Estimates for ideal, clean interfaces

{"compound": "Pm-3m ScPd3(111) on P-6m2 GaSe(0001)", "method": "ML-r2SCAN+rVV10", "remark": "this method failed a lab check: work of separation", "work of separation (WoS) [J m⁻²]": 0.99}
{"compound": "CoAl(111) on top of YCu5(10-10)", "method": "ML-r2SCAN+rVV10", "work of separation (WoS) [J m⁻²]": 3.47}
{"compound": "RbCaF3(110) on top of LaTaO4(100)", "method": "ML-r2SCAN+rVV10", "work of separation (WoS) [J m⁻²]": 0.9}
{"compound": "Nb6C5(11-1) on top of LiPb(10-11)", "method": "ML-r2SCAN+rVV10", "work of separation (WoS) [J m⁻²]": 2.16}
{"compound": "CoGa(110) on top of MgV2O6(001)", "method": "ML-r2SCAN+rVV10", "remark": "this method failed a lab check: work of separation", "work of separation (WoS) [J m⁻²]": 0.84}
{"compound": "Fe3Si(100) on top of MgBr2(0001)", "method": "ML-r2SCAN+rVV10", "remark": "this method failed a lab check: work of separation", "work of separation (WoS) [J m⁻²]": 0.22}
{"compound": "SrBiO3(011) on top of SiC(111)A [F-43m]", "method": "ML-r2SCAN+rVV10", "work of separation (WoS) [J m⁻²]": 4.27}
{"compound": "Ir(100) on top of SnSe2(0001)", "method": "ML-r2SCAN+rVV10", "remark": "this method failed a lab check: work of separation", "work of separation (WoS) [J m⁻²]": 2.81}
{"compound": "Fm-3m SrCl2(111) on Fm-3m Cs2PbCl6(111)", "method": "ML-r2SCAN+rVV10", "work of separation (WoS) [J m⁻²]": 0.18}
{"compound": "P4/mmm CoPt(101) on Pnma YFeO3(110)", "method": "ML-r2SCAN+rVV10", "remark": "this method failed a lab check: work of separation", "work of separation (WoS) [J m⁻²]": 1.25}
{"compound": "MgAu(100) on top of CoCr2O4(110)", "method": "ML-r2SCAN+rVV10", "remark": "this method failed a lab check: work of separation", "work of separation (WoS) [J m⁻²]": 2.3}
{"compound": "Pm-3m ZrRu(110) on R-3c GaF3(0001)", "method": "ML-r2SCAN+rVV10", "remark": "this method failed a lab check: work of separation", "work of separation (WoS) [J m⁻²]": 2.81}
{"compound": "TaB2(10-11) on top of ScTaO4(110)", "method": "ML-r2SCAN+rVV10", "remark": "this method failed a lab check: work of separation", "work of separation (WoS) [J m⁻²]": 0.97}
{"compound": "SrPd5(10-10) on top of NiGe(011)", "method": "ML-r2SCAN+rVV10", "work of separation (WoS) [J m⁻²]": 3.59}
{"compound": "Ni3Se2(10-11) on top of CdSiAs2(101)", "method": "ML-r2SCAN+rVV10", "remark": "this method failed a lab check: work of separation", "work of separation (WoS) [J m⁻²]": 0.56}
{"compound": "Ta2Ni(211) on top of CsAu(110)", "method": "ML-r2SCAN+rVV10", "remark": "this method failed a lab check: work of separation", "work of separation (WoS) [J m⁻²]": 1.66}
{"compound": "Se(10-10) on top of Ca3VN3(010)", "method": "ML-r2SCAN+rVV10", "work of separation (WoS) [J m⁻²]": 0.83}
{"compound": "P63/mmc Nb4AlC3(0001) on Fm-3m TaN(100)", "method": "ML-r2SCAN+rVV10", "work of separation (WoS) [J m⁻²]": 3.54}
{"compound": "Dy2O3(110) on top of LiI(110)", "method": "ML-r2SCAN+rVV10", "work of separation (WoS) [J m⁻²]": 0.69}
{"compound": "Pd2Si(0001) on top of HfSe2(0001)", "method": "ML-r2SCAN+rVV10", "remark": "this method failed a lab check: work of separation", "work of separation (WoS) [J m⁻²]": 0.95}
{"compound": "Ti2C(100) on top of Y2C(0001)", "method": "ML-r2SCAN+rVV10", "work of separation (WoS) [J m⁻²]": 2.33}
{"compound": "Pt(100) on top of BaTe2(112)", "method": "ML-r2SCAN+rVV10", "remark": "this method failed a lab check: work of separation", "work of separation (WoS) [J m⁻²]": 2.2}
{"compound": "HfRu(100) on top of Nb(110)", "method": "ML-r2SCAN+rVV10", "work of separation (WoS) [J m⁻²]": 5.1}
{"compound": "Mo2B(211) on top of Sn(110)", "method": "ML-r2SCAN+rVV10", "work of separation (WoS) [J m⁻²]": 2.68}